Estimates for ideal, clean interfaces

P-6m2 WC(10-10) on P-421c Pd4S(001)
functional: ML-r2SCAN+rVV10
work of separation (WoS): 3.42 J m-2

Pb(111)/BaPdS₂(110) interface
functional: ML-r2SCAN+rVV10
remark: this method failed a lab check: work of separation
work of separation (WoS): 0.54 J m-2

MgAl₂O₄(110)/Rb₂O(110) interface
functional: ML-r2SCAN+rVV10
work of separation (WoS): 1.15 J m-2

Be(0001) bonded to LaOCl(001) (matlockite type)
functional: ML-r2SCAN+rVV10
remark: this method failed a lab check: a work of adhesion's change between two substrates
interfacial cleavage energy: 0.29 J m-2

Pm-3m PdCu3(110) on Fd-3m PrMg2(110)
functional: ML-r2SCAN+rVV10
work of separation (WoS): 3.14 J m-2

Nb₃Si₂(110)/RbAu(110) interface
functional: ML-r2SCAN+rVV10
remark: this method failed a lab check: work of separation
work of separation (WoS): 1.81 J m-2

Y(0001) bonded to ZnGa₂O₄(001) (spinel type)
functional: ML-r2SCAN+rVV10
remark: this method failed a lab check: a work of adhesion's change between two substrates
interfacial cleavage energy: 2.48 J m-2

Mg₂PN₃(100)/Ba₂MgWO₆(100) interface
functional: ML-r2SCAN+rVV10
work of separation (WoS): 1.44 J m-2

BeSe(110)/InTaO₄(110) interface
functional: ML-r2SCAN+rVV10
work of separation (WoS): 1.65 J m-2

P63/mmc Zr(10-10) on Fd-3m LaRh2(111)
functional: ML-r2SCAN+rVV10
work of separation (WoS): 3.37 J m-2

Cmcm CrB(010) on F-43m BeS(110)
functional: ML-r2SCAN+rVV10
remark: this method failed a lab check: work of separation
work of separation (WoS): 1.8 J m-2

FeNi(001)/CoSi(110) interface
functional: ML-r2SCAN+rVV10
work of separation (WoS): 3.97 J m-2

LiAlSi(100)/BaSnO₃(110) interface
functional: ML-r2SCAN+rVV10
work of separation (WoS): 2.88 J m-2

Pbcn Mo2C(111) on P-6m2 NbN(10-11)
functional: ML-r2SCAN+rVV10
work of separation (WoS): 4.3 J m-2

WC(11-20)/RbO(011) interface
functional: ML-r2SCAN+rVV10
remark: this method failed a lab check: work of separation
work of separation (WoS): 0.51 J m-2

Fm-3m Cu(100) on P4/nmm CaHBr(001)
functional: ML-r2SCAN+rVV10
remark: this method failed a lab check: work of separation
work of separation (WoS): 0.34 J m-2